Properties predicted by machine learning for materials that may not exist (not calculations).

Task: estimate the ML-r²SCAN+rVV10 result for Cu1 Ge1 Se3 (C2/m, monoclinic) (calculated at 300 K).
Answer: τ_median of heat-conducting phonons 13.1 ps

Q: What does ML-r²SCAN+U give for Mg2 O10 P2 Sr1 (C2/c, monoclinic) (calculated at 300 K)?
A: The τ_median of heat-conducting phonons is 2.30 ps.

Task: estimate the ML-r2SCAN meta-GGA result for Cr3 Cs1 S5 (C2/m, monoclinic) (calculated at 300 K).
Answer: τ_median of heat-conducting phonons 11.1 ps

Q: What does ML-r²SCAN+rVV10 give for C10H6Br2 (Pnma, orthorhombic) (calculated at 300 K)?
A: The τ_median of heat-conducting phonons is 5.0 ps.

Q: What does ML-r²SCAN+rVV10 give for K2 Se3 Sn2 (I2_13, cubic) (calculated at 300 K)?
A: The τ_median of heat-conducting phonons is 7.8 ps.

Task: estimate the ML-r2SCAN meta-GGA result for Cu1 Gd3 Ge1 S7 (P6_3, hexagonal) (calculated at 300 K).
Answer: τ_median of heat-conducting phonons 16.6 ps

Task: estimate the ML-r2SCAN meta-GGA result for Cd1 Cs1 In1 Te3 (Cmcm, orthorhombic) (calculated at 300 K).
Answer: τ_median of heat-conducting phonons 6.9 ps

Q: What does ML-r²SCAN+rVV10 give for Ho2 Se4 Sr1 (P2/m, monoclinic) (calculated at 300 K)?
A: The τ_median of heat-conducting phonons is 14.9 ps.

Task: estimate the ML-r2SCAN meta-GGA result for O8 Sc2 Si2 Sr1 (P2_1, monoclinic) (calculated at 300 K).
Answer: τ_median of heat-conducting phonons 6.4 ps

Q: What does ML-r2SCAN meta-GGA give for Au1 Ga1 S2 (P6_3/mmc, hexagonal) (calculated at 300 K)?
A: The τ_median of heat-conducting phonons is 24.4 ps.

Task: estimate the ML-r2SCAN meta-GGA result for Zn3In2Cr12S24 (I-4m2) (at 300 K).
Answer: τ_median of heat-conducting phonons 49 ps

Task: estimate the ML-r2SCAN meta-GGA result for Ac1 O6 Te1 V1 (P-31c, trigonal) (calculated at 300 K).
Answer: τ_median of heat-conducting phonons 7.5 ps

Q: What does ML-r²SCAN+rVV10 give for Zn(TeO3)F (P21/c) (at 300 K)?
A: The τ_median of heat-conducting phonons is 8.7 ps.

Q: What does ML-r²SCAN+rVV10 give for ordered Si0.6Ge0.4S2 (I-42d, tetragonal) (calculated at 300 K)?
A: The τ_median of heat-conducting phonons is 18.6 ps.

Q: What does ML-r2SCAN meta-GGA give for Ba1 Ge1 O4 Sr1 (Cmmm, orthorhombic) (calculated at 300 K)?
A: The τ_median of heat-conducting phonons is 6.5 ps.

Q: What does ML-r²SCAN+rVV10 give for Bi3 La1 Te6 (R-3, rhombohedral) (calculated at 300 K)?
A: The τ_median of heat-conducting phonons is 20.4 ps.

Q: What does ML-r²SCAN+U give for Ag1 As2 Fe1 O9 P1 (Pnma, orthorhombic) (calculated at 300 K)?
A: The τ_median of heat-conducting phonons is 1.29 ps.

Task: estimate the ML-r2SCAN meta-GGA result for C1 O4 Zn2 (C2, monoclinic) (calculated at 300 K).
Answer: τ_median of heat-conducting phonons 10.8 ps

Task: estimate the ML-r²SCAN+U result for Mn1 Ni4 O10 Sn2 (P-1, triclinic) (calculated at 300 K).
Answer: τ_median of heat-conducting phonons 22.3 ps

Task: estimate the ML-r2SCAN meta-GGA result for Mg1 S4 Sc2 (P2/m, monoclinic) (calculated at 300 K).
Answer: τ_median of heat-conducting phonons 6.6 ps

Q: What does ML-r2SCAN meta-GGA give for Cu1 Ge1 Mn2 S4 (I-42m, tetragonal) (calculated at 300 K)?
A: The τ_median of heat-conducting phonons is 8.9 ps.

Q: What does ML-r²SCAN+rVV10 give for Cr1 Se3 Si1 (R-3m, rhombohedral) (calculated at 300 K)?
A: The τ_median of heat-conducting phonons is 34.1 ps.

Task: estimate the ML-r2SCAN meta-GGA result for K1 Rh1 S4 Sn1 (Imma, orthorhombic) (calculated at 300 K).
Answer: τ_median of heat-conducting phonons 12.9 ps

Q: What does ML-r²SCAN+rVV10 give for Fe2 Mn1 S2 Se2 (R-3m, rhombohedral) (calculated at 300 K)?
A: The τ_median of heat-conducting phonons is 15.4 ps.